Rough figures, taken from calculations and perturbed at random.

With approximate r2SCAN (VASP, relaxed), the dopant segregation energy referenced to the bulk for As for Si in the film (site 4, with 6 Ti and 2 Si as neighbours) at a contact of amorphous Ti0.50Si0.50 on Si, sample 15 is about -1.32 eV.
What does approximate r2SCAN (Ansatz, on VASP's structure) give for the dopant segregation energy referenced to the bulk of P for Si in the film (site 2, with 2 Ti and 4 Si as neighbours) at a contact of amorphous Ti0.50Si0.50 on Si, sample 8? about -0.44 eV.
The short answer is that the approximate r2SCAN (VASP, relaxed) dopant segregation energy referenced to the bulk for B-doped a-Ti$_{0.50}$(Si,Ge)0.50/Si$_{0.5}$Ge$_{0.5}$ contact sample 6 (dopant on Si site 1, plane 3, coordination: 2 Ge + 2 Si) is 0.01 eV.
For a-Ti$_{0.50}$Si$_{0.50}$/Si (contact sample 14, dopant: P_Si, plane 4, site 4, NN: 4 Si), we find the approximate r2SCAN (VASP, relaxed) dopant segregation energy referenced to the bulk to be about 0.21 eV.
Method: approximate r2SCAN (VASP, relaxed, spin orbit: False); property: dopant segregation energy referenced to the bulk; structure: a-Pt$_{0.50}$Si$_{0.50}$/Si (contact sample 3, dopant: In_Si, plane 2, site 1, NN: 4 Si); value: -0.2 eV.
Next is a-Ti$_{0.50}$Si$_{0.50}$/Si (contact sample 10, dopant: B_Si, plane 3, site 1, NN: 4 Si), where approximate r2SCAN (VASP, relaxed) puts the dopant segregation energy referenced to the bulk at -0.5 eV.
For the dopant segregation energy referenced to the bulk for the Sn-doped a-Ti$_{0.50}$Si$_{0.50}$/Si contact (sample 19, dopant on Si site 11 in the film, coordination 8 Ti + 1 Si), the approximate r2SCAN (VASP, relaxed, spin orbit: False) value is -0.03 eV.
As for Sb for Si in plane 4 (site 1, with 1 Ge and 3 Si as neighbours) at a contact of amorphous Ti0.50(Si,Ge)0.50 on Si0.5Ge0.5, sample 21, the dopant segregation energy referenced to the bulk with approximate r2SCAN (VASP, relaxed, force limit: 0.015, k points: 4, spin orbit: False) comes out at about -0.30 eV.
Evaluating the dopant segregation energy referenced to the bulk for Sb-doped a-Ti$_{0.50}$(Si,Ge)0.50/Si$_{0.5}$Ge$_{0.5}$ contact sample 11 (dopant on Si site 1, plane 1, coordination: 2 Ge + 2 Si) with approximate HSE06 + spin-orbit coupling gives about -1.26 eV.
Entry for Se at film void site 1 (neighbors Ti ×1, Ge ×4, Si ×4) in a-Ti$_{0.50}$(Si,Ge)0.50/Si$_{0.5}$Ge$_{0.5}$ contact stack sample #3: approximate r2SCAN (Ansatz, on VASP's structure, k points: 4) dopant segregation energy referenced to the bulk = about -1.55 eV.
As for Ga_Ge on the film side of the a-Ti$_{0.50}$(Si,Ge)0.50/Si$_{0.5}$Ge$_{0.5}$ contact (sample 4, site 9, neighbors: 5 Ti + 1 Ge + 2 Si), the dopant segregation energy referenced to the bulk with approximate HSE06 + spin-orbit coupling comes out at -1.11 eV.
The approximate HSE06 + spin-orbit coupling value of the dopant segregation energy referenced to the bulk for the As-doped a-Ti$_{0.50}$Si$_{0.50}$/Si contact (sample 6, dopant on Si site 1 in the film, coordination 2 Ti + 4 Si) is about -0.6 eV.
For a-Ni$_{0.50}$Si$_{0.50}$/Si (contact sample 4, dopant: S_Si, plane 3, site 2, NN: 4 Si), the approximate HSE06 + spin-orbit coupling dopant segregation energy referenced to the bulk is -2.00 eV.
The approximate HSE06 + spin-orbit coupling (Ansatz) prediction for the dopant segregation energy referenced to the bulk of Sb in place of Ge in the film of an a-Ti$_{0.50}$(Si,Ge)0.50-on-Si$_{0.5}$Ge$_{0.5}$ contact (site 17 of wide sample 3, coordination 5 Ti + 1 Ge + 3 Si) is about -0.08 eV.
This section concerns the amorphous Ti$_{0.62}$(Si,Ge)0.38 contact to Si$_{0.5}$Ge$_{0.5}$ with Si replaced by Al at film site 4 (sample 4, neighbouring atoms 6 Ti, 2 Ge and 2 Si), whose dopant segregation energy referenced to the bulk in approximate HSE06 + spin-orbit coupling is -0.30 eV.
If approximate r2SCAN (VASP, relaxed, cutoff ev: 500) is used for C-doped a-Ti$_{0.62}$(Si,Ge)0.38/Si$_{0.5}$Ge$_{0.5}$ contact sample 1 (dopant on Si site 1, plane 4, coordination: 2 Ge + 2 Si), the resulting dopant segregation energy referenced to the bulk is about 0.00 eV.
When Se for Si in plane 5 (site 2, with 3 Ge and 1 Si as neighbours) at a contact of amorphous Ti0.33(Si,Ge)0.67 on Si0.5Ge0.5, sample 4 is treated with approximate r2SCAN (VASP, relaxed), the dopant segregation energy referenced to the bulk is about -0.37 eV.
